Estimated by a model fitted to DFT

monoclinic HfO2, complex of one Ti atom in place of a host Hf atom and substitutional Re on the Hf site at nearest-neighbour separation; ML-predicted HSE06 (remark: shallow levels aren't counted); thermodynamic charge transition level (+3/+2) from the valence band 1.99 eV
monoclinic ZrO2, Mg_Zr-Co_i pair; surrogate HSE06; binding energy (positive if they attract) (Mg_Zr(-2) + Co_i(+3) → Mg_Zr–Co_i(+1)) 2.29 eV
hexagonal La2O3, complex of In in place of one La atom and a Fe interstitial; ML-estimated HSE06 (remark: shallow levels aren't counted); ε(0/-2) referenced to the valence band edge 4.63 eV
4H-SiC [P63mc], nearest-neighbor pair of an O_i interstitial and a Sc_Si substitution; ML-estimated HSE06; energy released by the reaction Sc_Si(0) + O_i(0) → Sc_Si–O_i(0) 1.33 eV
α-Al2O3, Se_int in the 0 charge state; surrogate HSE06; activation energy for migration 1.59 eV
wurtzite GaN, nearest-neighbour pair of Si occupying one Ga site and Na occupying one Ga site; ML-HSE06; equilibrium binding energy at the valence band's top 0.37 eV
β-Si3N4, rhenium in place of one silicon atom paired with an extra, interstitial carbon atom; surrogate HSE06 (remark: shallow levels aren't counted); transition level above valence band (+1/0) 2.27 eV
SnO [P4/nmm], platinum migration by the interstitial mechanism, tetragonal, charge 0; ML-predicted r2SCAN; migration barrier 0.94 eV
zinc-blende GaAs, Li_Ga substitutional defect as a nearest neighbour of Y at a site normally held by Ga; ML-estimated HSE06 (remark: shallow levels aren't counted); transition level above valence band (-1/-2) 0.36 eV
Ga2O3 [C2/m], Ni hopping via vacancies, β-phase, on Ga's site, paired with a vacancy of Ga, charge +4; ML-predicted r2SCAN; migration barrier 3.01 eV
silicon, Al replacing a Si atom next to a Mn interstitial; ML-HSE06; binding energy for Al_Si(-1) + Mn_i(+1) → Al_Si–Mn_i(0) 0.73 eV